According to ML-r2SCAN+rVV10, AgBaLaTe$_3$ (Cmcm) (evaluated at temperature T = 300 K) has a κ$_{lat}$ without phonon-isotope scattering of 1.2 W/m·K.

At the ML-r²SCAN level, InN$_4$SbZn$_2$ (P2$_1$/c) shows a direction-averaged phonon thermal conductivity of the isotopically pure crystal at 300 K from the Boltzmann transport equation with r2SCAN of 24 W/m·K.

At the ML-r²SCAN level, GaLiMg$_6$O$_8$ (R-3m) (evaluated at temperature T = 300 K) shows a κ$_{lat}$ without phonon-isotope scattering of 14 W/m·K.

According to ML-r2SCAN+rVV10, BiAuO2 (Pnma) (temperature: 300) has a direction-averaged phonon thermal conductivity of the isotopically pure crystal at 300 K from the Boltzmann transport equation with r2SCAN of 4 W/m·K.

At the ML-r2SCAN+rVV10 level, CaHf$_2$MnSe$_6$ (Pnma) shows a direction-averaged phonon thermal conductivity of the isotopically pure crystal at 300 K from the Boltzmann transport equation with r2SCAN of 1.2 W/m·K.

At the ML-r²SCAN level, CaO$_6$UZr (P4$_2$nm) (evaluated at temperature T = 300 K) shows a κ$_{lat}$ without phonon-isotope scattering of 5 W/m·K.

At the ML-r²SCAN level, thallium(I) tungstate (Pcca) (temperature: 300) shows a direction-averaged phonon thermal conductivity of the isotopically pure crystal at 300 K from the Boltzmann transport equation with r2SCAN of 0.5 W/m·K.

At the ML-r2SCAN+U level, AlCuF$_5$ (C2/c) (evaluated at temperature T = 300 K) shows a κ$_{lat}$ without phonon-isotope scattering of 4 W/m·K.

According to ML-r2SCAN+rVV10, P$_2$S$_3$Se$_3$Sr (R3) (evaluated at temperature T = 300 K) has a κ$_{lat}$ without phonon-isotope scattering of 0.5 W/m·K.

According to ML-r2SCAN+rVV10, AgAlGa$_4$Se$_8$ (P-1) (evaluated at temperature T = 300 K) has a κ$_{lat}$ without phonon-isotope scattering of 1.8 W/m·K.

At the ML-r²SCAN level, CsK$_2$La$_6$Nb$_3$O$_{18}$ (C2/m) (temperature: 300) shows a direction-averaged phonon thermal conductivity of the isotopically pure crystal at 300 K from the Boltzmann transport equation with r2SCAN of 2.5 W/m·K.

According to ML-r²SCAN, La6TeO12 (P-31c) (temperature: 300) has a direction-averaged phonon thermal conductivity of the isotopically pure crystal at 300 K from the Boltzmann transport equation with r2SCAN of 4 W/m·K.

According to ML-r²SCAN, CCd$_2$Ge$_2$Hf$_3$O$_{15}$Zn (I4mm) (evaluated at temperature T = 300 K) has a κ$_{lat}$ without phonon-isotope scattering of 2.4 W/m·K.

According to ML-r2SCAN+rVV10, CuGa$_2$P$_5$SiSn (Pc) has a direction-averaged phonon thermal conductivity of the isotopically pure crystal at 300 K from the Boltzmann transport equation with r2SCAN of 24 W/m·K.

According to ML-r²SCAN, BiGdO$_3$ (R3c) has a direction-averaged phonon thermal conductivity of the isotopically pure crystal at 300 K from the Boltzmann transport equation with r2SCAN of 3.2 W/m·K.

At the ML-r2SCAN+U level, F$_6$MoSi (R-3) (evaluated at temperature T = 300 K) shows a κ$_{lat}$ without phonon-isotope scattering of 7 W/m·K.